Machine-learning estimates, not calculations

{"compound": "Fm-3m VN(100) on I4/mmm SnF4(001)", "method": "ML-r2SCAN+rVV10", "remark": "this method failed a lab check: work of separation", "work of separation W_sep [J/m²]": 0.9}
{"compound": "Fm-3m ThN(100) on Fm-3m Ir(111)", "method": "ML-r2SCAN+rVV10", "work of separation W_sep [J/m²]": 3.7}
{"compound": "monoclinic NbTe2(20-1)/tetragonal TaP(001) interface", "method": "ML-r2SCAN+rVV10", "work of separation W_sep [J/m²]": 2.4}
{"compound": "face-centered cubic Pt(111)/monoclinic NbSb2(20-1) interface", "method": "ML-r2SCAN+rVV10", "work of separation W_sep [J/m²]": 2.9}